Estimates, from a fitted model

Columns: ML-estimated thermal expansion coefficient α [×10⁻⁶ K⁻¹]; ML-estimated Debye characteristic temperature [kelvin]; ML-estimated compression modulus [GPa]; ML-estimated thermal conductivity [W/mK]
Mo2La2O9 10.2 340 90 2.2
K0.24Li0.36Sn2As2 16.5 210 37 5.7
Zr0.25Hf0.75Br3.23 25.7 140 16 0.8
Ba2Al0.67Mn1.33O5 10.6 370 110 1.8
Ba0.01O3Sr0.99Ti 9.7 510 170 9
Mn3S 17.8 390 100 3.8
Zr12Yb7 10.9 200 56 8
RuS2O6 16.8 280 25 4.8